Surrogate-model predictions for possibly hypothetical materials:

We ran ML-HSE06 on YTaPOsO9 in P212121, orthorhombic and found that its estimated minimum direct energy gap is 2.06 eV.
When Ca3BiBr3 in Pm-3m, cubic is calculated with ML-r2SCAN+rVV10, the estimated minimum direct energy gap is 1.87 eV.
We ran ML-HSE06 on LaGaGe2O7 in P21/c and found that its estimated minimum direct energy gap is 5.12 eV.
We ran ML-HSE06 on C6H10Cl2Na2O10S2Sr in P21/c, monoclinic and found that its estimated minimum direct energy gap is 6.08 eV.
When ScRhTe in F-43m, cubic is calculated with ML-HSE06, the estimated minimum direct energy gap is 1.07 eV.
When KY3Cd3Cu3Sb3Te5 in C2221, orthorhombic is calculated with ML-HSE06, the estimated minimum direct energy gap is 0.95 eV.
We ran ML-HSE06 on Tl2MgSnTe4 in I-42m and found that its estimated minimum direct energy gap is 0.98 eV.
When Si9H7NOSe2 in P21/c, monoclinic is calculated with ML-r2SCAN+rVV10, the estimated minimum direct energy gap is 2.20 eV.
We ran ML-r2SCAN on La3Sb2Ga3O12 in Ia-3d and found that its estimated minimum direct energy gap is 2.36 eV.
We ran ML-r2SCAN+rVV10 on BiTeO in C2/m, monoclinic and found that its estimated minimum direct energy gap is 0.52 eV.
When Li2HgGeS3Se in Cm is calculated with ML-HSE06+D3, the estimated minimum direct energy gap is 2.60 eV.
We ran ML-r2SCAN+rVV10 on Be4CoH20C38S2 in P-4m2 and found that its estimated minimum direct energy gap is 0.70 eV.
When C14H18Br3NO2S in P21 is calculated with ML-HSE06, the estimated minimum direct energy gap is 4.52 eV.
When Mg4BN5 in Cm, monoclinic is calculated with ML-r2SCAN, the estimated minimum direct energy gap is 2.01 eV.
We ran ML-r2SCAN on BiTaO4 (bismuth tantalate) in I-42m, tetragonal and found that its estimated minimum direct energy gap is 3.81 eV.
When HgTi3Br8 in Cm, monoclinic is calculated with ML-r2SCAN+U+rVV10, the estimated minimum direct energy gap is 1.08 eV.